Crystal, Theory, Result
P-4m2 AlGaAs2(001) [zincblende (100)] on Pnma LaInO3(100), ML-r2SCAN+rVV10 with HSE06 band edges, Ev(AlGaAs2) - Ev(LaInO3) 2.7 eV
CaHBr(001) [P4/nmm]/AlGaN2(100) [Pmc21] [wurtzite (11-20)] heterointerface, ML-r2SCAN+rVV10 with HSE06 band edges, Ev(CaHBr) - Ev(AlGaN2) -1.1 eV
"Lu2O3(110) [Ia-3]/Y6WO12(01-12) [R-3] heterointerface, fit 2", ML-r2SCAN+rVV10 with HSE06 band edges, Ev(Lu2O3) - Ev(Y6WO12) 0.0 eV
Fm-3m CdO(100) on I-42m Cu2ZnSiTe4(001), ML-r2SCAN+rVV10 with HSE06 band edges, Ev(CdO) - Ev(Cu2ZnSiTe4) -1.3 eV